Estimated by a model fitted to DFT

According to surrogate HSE06, the sulfur–manganese complex (S_N–Mn_Ga) in wurtzite GaN in #186 (remark: shallow levels aren't counted) has a trap level Et − Ev (2+/1+) of 0.26 eV. According to ML-estimated HSE06, the zinc–iron complex (Zn_Al–Fe_Al) in α-Al2O3 (remark: shallow levels aren't counted) has a trap level Et − Ev (1−/2−) of 4.78 eV. According to ML-HSE06, Cd on Si's site next to Mg on Si's site in α-quartz SiO2 in P3221 (remark: shallow levels aren't counted) has a trap level Et − Ev (0/1−) of 2.37 eV. At the ML-HSE06 level, the lanthanum–barium complex (La_Zr–Ba_Zr) in monoclinic ZrO2 in #14 (remark: shallow levels aren't counted) shows a trap level Et − Ev (1+/0) of 0.5 eV. At the ML-estimated HSE06 level, a vanadium interstitial defect neighboring an oxygen self-interstitial in baddeleyite-type HfO2 (remark: shallow levels aren't counted) shows a trap level Et − Ev (1+/0) of 3.17 eV. At the ML-estimated HSE06 level, the silicon–arsenic complex (Si_Ga–As_O) in monoclinic Ga2O3 (remark: shallow levels aren't counted) shows a trap level Et − Ev (6+/4+) of 0.96 eV.